{"compound": "ZnPtF₆ (011̄2) on TeO₃ (101̄1)", "method": "ML-r2SCAN+rVV10 with HSE06 band edges", "valence band lineup (film measured from the substrate) [eV]": 0.38}
{"compound": "RbAgO (110) on SrTiO₃ (100)", "method": "ML-r2SCAN+rVV10 with HSE06 band edges", "valence band lineup (film measured from the substrate) [eV]": -0.10}
{"compound": "ThCl₄ (101) on InP (100), coincidence cell 4", "method": "ML-r2SCAN+rVV10 with HSE06 band edges", "valence band lineup (film measured from the substrate) [eV]": -3.03}
{"compound": "Sr₂Ge (001) on CaB₂O₄ (001)", "method": "ML-r2SCAN+rVV10 with HSE06 band edges", "valence band lineup (film measured from the substrate) [eV]": 5.43}